Estimates for ideal, clean interfaces

With surrogate r2SCAN+rVV10, we obtain for the SrPd₅(101̄0) [P6/mmm]/Sr(0001) [P6₃/mmc] interface a work of separation W_sep of 3.09 J/m^2.
With surrogate r2SCAN+rVV10, we obtain for the ZrRu(110) [Pm3̄m]/MgSe₂(110) [Pa3̄] interface (remark: this method failed a lab check: work of separation) a work of separation W_sep of 2.75 J/m^2.
Calculations on Pm-3m SrMg(100) on Fm-3m PbTe(100) with surrogate r2SCAN+rVV10 (remark: this method failed a lab check: work of separation) yield a work of separation W_sep of 1.13 J/m^2.
Calculations on P-3m1 Ge2Sb2Te5(0001) on Cmc21 Si2N2O(010) with surrogate r2SCAN+rVV10 yield a work of separation W_sep of 0.4 J/m^2.
Calculations on the SiC(100) [F4̄3m]/LaSF(001) [P4/nmm] interface with surrogate r2SCAN+rVV10 yield a work of separation W_sep of 2.12 J/m^2.
With surrogate r2SCAN+rVV10, we obtain for rock salt-structured NaF(110) covered by Sb(0001) (remark: this method failed a lab check: a work of adhesion's change between two substrates) a work of separation W_sep of 0.2 J/m^2.
With surrogate r2SCAN+rVV10, we obtain for β-YF3-structured YF₃(111) covered by Ga(010) (remark: this method failed a lab check: a work of adhesion's change between two substrates) a work of separation W_sep of 0.44 J/m^2.
With surrogate r2SCAN+rVV10, we obtain for the Ga₂O₃(011̄2) [R3̄c]/InNbO₄(010) [P2/c] interface a work of separation W_sep of 2.02 J/m^2.
With surrogate r2SCAN+rVV10, we obtain for the YGe₃(010) [Cmcm]/Ni₂Si(001) [Pnma] interface a work of separation W_sep of 3.48 J/m^2.
Calculations on the NbTe₄(110) [P4/mcc]/Pd₄Se(110) [P4̄2₁c] interface with surrogate r2SCAN+rVV10 yield a work of separation W_sep of 1.94 J/m^2.
Calculations on the ThTe(110) [Pm3̄m]/Ge(111) [Fd3̄m] interface with surrogate r2SCAN+rVV10 (remark: this method failed a lab check: work of separation) yield a work of separation W_sep of 1.94 J/m^2.
Calculations on the Si₃N₄(0001) [P6₃/m]/Ba₂NF(0001) [R3̄m] interface with surrogate r2SCAN+rVV10 yield a work of separation W_sep of 2 J/m^2.
Calculations on Pnnm PtGe2(010) on P42/mnm SnO2(110) with surrogate r2SCAN+rVV10 (remark: this method failed a lab check: work of separation) yield a work of separation W_sep of 1.27 J/m^2.
With surrogate r2SCAN+rVV10, we obtain for the Fe₃Si(111) [Fm3̄m]/CrB₄(001) [Pnnm] interface a work of separation W_sep of 4.58 J/m^2.
Calculations on the V(111) [Im3̄m]/ZrNi₃(101̄0) [P6₃/mmc] interface with surrogate r2SCAN+rVV10 yield a work of separation W_sep of 4.74 J/m^2.
Calculations on the BaWO₄(001) [I4₁/a]/FeP₂(101) [Pnnm] interface with surrogate r2SCAN+rVV10 yield a work of separation W_sep of 0.78 J/m^2.
Calculations on the Y₃Ge₅(011) [Fdd2]/ZrIr₃(100) [Pm3̄m] interface with surrogate r2SCAN+rVV10 yield a work of separation W_sep of 4.59 J/m^2.
Calculations on the LaOCl(001) [P4/nmm]/CdSiAs₂(110) [I4̄2d] interface with surrogate r2SCAN+rVV10 yield a work of separation W_sep of 0.31 J/m^2.
Calculations on Pm-3n Cr3Si(110) on Pmmn RuB2(100) with surrogate r2SCAN+rVV10 yield a work of separation W_sep of 5.26 J/m^2.
With surrogate r2SCAN+rVV10, we obtain for the HfN(100) [Fm3̄m]/SiC(110) [F4̄3m] interface (remark: this method failed a lab check: work of separation) a work of separation W_sep of 2.79 J/m^2.
Calculations on the Mo₃Si(111) [Pm3̄n]/Be(0001) [P6₃/mmc] interface with surrogate r2SCAN+rVV10 yield a work of separation W_sep of 4.02 J/m^2.
Calculations on the V₆C₅(0001) [P3₁12]/SiO₂(101) [P4₁2₁2] interface with surrogate r2SCAN+rVV10 (remark: this method failed a lab check: work of separation) yield a work of separation W_sep of 2.89 J/m^2.
With surrogate r2SCAN+rVV10, we obtain for Pm-3m Ti3AlC(100) on P63/mmc Lu(0001) a work of separation W_sep of 3.23 J/m^2.
With surrogate r2SCAN+rVV10, we obtain for the NdTe(100) [Fm3̄m]/LiCl(100) [Fm3̄m] interface (remark: this method failed a lab check: work of separation) a work of separation W_sep of 0.3 J/m^2.